Estimated by a model fitted to DFT

interface between Fe(110) and HfO2(101) (tetragonal zirconia type)
functional: ML-r²SCAN+rVV10
remark: this method failed a lab check: a work of adhesion's change between two substrates
work of separation: 1.75 J/m²

TaN(11-20) [P-6m2]/Sc2C(0001) [P-3m1] stack
functional: ML-r²SCAN+rVV10
work of separation: 3.28 J/m²

P63/mmc MoS2(0001) on Pnma PbBi2S4(001)
functional: ML-r²SCAN+rVV10
work of separation: 0.26 J/m²

MgTe(10-10) [P63mc]/InGaO3(0001) [P63/mmc] stack
functional: ML-r²SCAN+rVV10
work of separation: 0.7 J/m²

interface between TiN(001) and Mo-terminated cubic perovskite-type SrMoO3(001)
functional: ML-r²SCAN+rVV10
remark: this method has passed no lab check, and failed one on pairs that react
work of separation: 1.87 J/m²

PdHg(101) [P4/mmm]/TaC(100) [Fm-3m] stack
functional: ML-r²SCAN+rVV10
work of separation: 1.99 J/m²

Ti2AlC(0001) [P63/mmc]/KErTe2(10-14) [R-3m] stack
functional: ML-r²SCAN+rVV10
remark: this method failed a lab check: work of separation
work of separation: 1.69 J/m²

interface between Ag(001) and Al-terminated 211 MAX-type Ta2AlC(0001)
functional: ML-r²SCAN+rVV10
remark: this method has passed no lab check, and failed one on pairs that react
work of separation: 2.68 J/m²

MoP(10-11) [P-6m2]/ThSe2(101) [Pnma] stack
functional: ML-r²SCAN+rVV10
remark: this method failed a lab check: work of separation
work of separation: 1.61 J/m²

interface between CoAl(110) and anti-anatase-type Mo2N(001)
functional: ML-r²SCAN+rVV10
remark: this method has passed no lab check, and failed one on pairs that react
work of separation: 3.49 J/m²

P42/mnm CoGa3(001) on Fm-3m PbS(100)
functional: ML-r²SCAN+rVV10
remark: this method failed a lab check: work of separation
work of separation: 1.28 J/m²

SiO2(110) [I-42d]/CdS(11-20) [P63mc] stack
functional: ML-r²SCAN+rVV10
work of separation: 0.94 J/m²

Pm-3m BaSnO3(110) on P-3m1 BaMg2Bi2(0001)
functional: ML-r²SCAN+rVV10
work of separation: 1.24 J/m²

Mo5Si3(101) [I4/mcm]/Ru(10-11) [P63/mmc] stack
functional: ML-r²SCAN+rVV10
work of separation: 5.27 J/m²

ScPdSb(110) [F-43m]/ZnO(0001)B [P63mc] stack
functional: ML-r²SCAN+rVV10
work of separation: 2.03 J/m²

Ni3B(001) [Pnma]/Ti6O(10-10) [P-31c] stack
functional: ML-r²SCAN+rVV10
work of separation: 5.35 J/m²